Learned estimates of DFT results for known or invented materials (not simulated directly)

| formula | symmetry | functional | estimated band gap [eV] |
|---|---|---|---|
| CaTi2IrO8 | Cmmm, no. 65 | ML-DFT-HSE06 | 1.27 |